Estimates for ideal, clean interfaces

Task: estimate the ML-r²SCAN+rVV10 result for the RuB2(110)–CuZn(110) interface (remark: this method has passed no lab check, and failed one on pairs that react).
Answer: interface separation energy 3 J/m^2

Q: What does ML-r²SCAN+rVV10 give for cubic Ta(100) on a rhombohedral BaSnF6(10-10) substrate (remark: this method failed a lab check: work of separation)?
A: The work of separation per unit area is 2.25 J/m^2.

Task: estimate the ML-r²SCAN+rVV10 result for monoclinic As2Te3(001) on an orthorhombic Li3PO4(100) substrate.
Answer: work of separation per unit area 0.24 J/m^2

Q: What does ML-r²SCAN+rVV10 give for monoclinic PbTi3O7(100) on an orthorhombic Au2O3(010) substrate?
A: The work of separation per unit area is 1.38 J/m^2.

Q: What does ML-r²SCAN+rVV10 give for the Mo2B(101)–Ag(001) interface (remark: this method has passed no lab check, and failed one on pairs that react)?
A: The interface separation energy is 2.81 J/m^2.

Q: What does ML-r²SCAN+rVV10 give for orthorhombic Cr3C2(001) on a cubic Ge(110) substrate (remark: this method failed a lab check: work of separation)?
A: The work of separation per unit area is 3.15 J/m^2.

Task: estimate the ML-r²SCAN+rVV10 result for hexagonal CoSn(20-21) on an orthorhombic Mo2C(010) substrate.
Answer: work of separation per unit area 3.5 J/m^2

Q: What does ML-r²SCAN+rVV10 give for P63/mmc Dy(10-10) on I4/mcm TiSb2(110)?
A: The work of separation per unit area is 2.51 J/m^2.

Task: estimate the ML-r²SCAN+rVV10 result for tetragonal NbAs(001) on a trigonal CdAs2O6(10-12) substrate (remark: this method failed a lab check: work of separation).
Answer: work of separation per unit area 3.27 J/m^2

Q: What does ML-r²SCAN+rVV10 give for I4/mmm WSi2(101) on I4/mmm ZrH2(101)?
A: The work of separation per unit area is 2.69 J/m^2.

Task: estimate the ML-r²SCAN+rVV10 result for orthorhombic Mo2C(101) on an orthorhombic SrGa2Te4(110) substrate (remark: this method failed a lab check: work of separation).
Answer: work of separation per unit area 2.54 J/m^2

Q: What does ML-r²SCAN+rVV10 give for P2/c InTaO4(010) on I41/amd TaBO4(110)?
A: The work of separation per unit area is 0.7 J/m^2.

Task: estimate the ML-r²SCAN+rVV10 result for cubic Co2MnSn(110) on a monoclinic Nb2Se(001) substrate.
Answer: work of separation per unit area 1.87 J/m^2

Task: estimate the ML-r²SCAN+rVV10 result for Fm-3m Ir(110) on P21/m PbTi3O7(101) (remark: this method failed a lab check: work of separation).
Answer: work of separation per unit area 1.28 J/m^2

Q: What does ML-r²SCAN+rVV10 give for orthorhombic BaAg2(011) on a tetragonal Ba2ZnN2(110) substrate (remark: this method failed a lab check: work of separation)?
A: The work of separation per unit area is 0.75 J/m^2.

Q: What does ML-r²SCAN+rVV10 give for trigonal Ti6O(0001) on a hexagonal SrAg5(0001) substrate?
A: The work of separation per unit area is 3.06 J/m^2.